Estimated by a model fitted to DFT

According to estimated r2SCAN+rVV10, orthorhombic Ag₂SeO₄(001) with a cubic NiAl(111) overlayer (remark: this method failed a lab check: work of separation) has a work of separation of 2.9 J/m².

According to estimated r2SCAN+rVV10, monoclinic LaNbO₄(010) with a cubic MgAu(111) overlayer (remark: this method failed a lab check: work of separation) has a work of separation of 0.9 J/m².

According to estimated r2SCAN+rVV10, orthorhombic ScAlN₂(010) [wurtzite (10-10)] with a tetragonal AlInAs₂(112) [zincblende (110)] overlayer has a work of separation of 1.6 J/m².

According to estimated r2SCAN+rVV10, bcc V(100) with a cubic Ti₂C(100) overlayer has a work of separation of 4.9 J/m².

At the estimated r2SCAN+rVV10 level, orthorhombic YGe(001) with a CsCl-type NdZn(100) overlayer shows a work of separation of 2 J/m².

At the estimated r2SCAN+rVV10 level, Fm-3m HoTe(100) on Fd-3m LaRh2(100) shows a work of separation of 2.1 J/m².

At the estimated r2SCAN+rVV10 level, monoclinic Pb₂O₃(102̄) with a monoclinic Ta₂O₅(100) overlayer shows a work of separation of 0.8 J/m².

According to estimated r2SCAN+rVV10, rhombohedral AgInO₂(011̄2) with a β-WP₂(010) overlayer (remark: this method failed a lab check: work of separation) has a work of separation of 1.3 J/m².